Cr2BaNa2O8 in R-3m, #166 by ML-HSE → predicted band gap 4.2 eV